# Machine-learning estimates (not calculations)

compound; method; mass density [g/cc]
amorphous Mg51Si31Sc18 oxide; an ML model of a learned potential; 2.98